Task: estimate the ML-r²SCAN result for an AlCa$_2$Ga$_7$Ni$_8$Zr$_4$(211) slab (No. 26).
Answer: surface energy γ 1.61 J/m2

Task: estimate the ML-r²SCAN result for amorphous Al66Sb3Se20Te11 (remark: a learned potential made the glass).
Answer: static dielectric constant ε$_0$ 12.9

Q: What does ML-PBEsol give for a Ga$_3$NO$_7$Sn$_3$V$_3$(0001) slab (No. 143)?
A: The work function Φ is 4.26 eV.

Q: What does ML-r²SCAN give for AgGe$_3$La$_2$Ni$_4$ (No. 115)?
A: The enthalpy of formation is -0.54 eV atom⁻¹.

Q: What does ML-r²SCAN give for the Sc–Ca antisite pair in Ca$_2$O$_9$Sc$_5$ (No. 12) (charge: 0)?
A: The site-exchange energy for two neighboring atoms is 0.17 eV.

Q: What does ML-r²SCAN give for a C$_4$H$_6$CdN$_8$S$_2$(010) slab (No. 14) (from the bulk band edges)?
A: The E$_{vac}$ − E$_{VBM}$ is 6.22 eV.

Q: What does ML-HSE06 give for As$_6$Pd$_4$Sr (No. 15)?
A: The estimated band gap E$_g$ is 0.03 eV.

Task: estimate the ML-r2SCAN+rVV10 result for non-crystalline Y$_{0.64}$Ba$_{0.19}$La$_{0.17}$O$_{1.41}$ (remark: a learned potential made the glass).
Answer: density 5.29 g/cm³

Q: What does ML-r2SCAN with hybrid band edges give for the Sm$_{0.8}$B$_{0.2}$O$_{1.5}$/InGaAs$_2$ insulator-semiconductor interface (remark: a learned potential made the glass; this method failed a lab check; 4f levels left out)?
A: The conduction-edge offset (barrier for electrons) is 2.81 eV.

Task: estimate the ML-r²SCAN result for an AgBa$_3$O$_6$Sc(01$\bar{1}$2) slab (No. 167) (from the bulk band edges).
Answer: E$_{vac}$ − E$_{VBM}$ 3.38 eV

Task: estimate the ML-r2SCAN with HSE06 band edges result for silicon(111) covered by AuIn$_2$, with interfacial N (remark: this method failed a lab check).
Answer: n-type Schottky barrier 0.73 eV

Q: What does ML-r²SCAN give for Ca dissolved in Mo at 700 K?
A: The GB segregation free energy is -1.45 eV.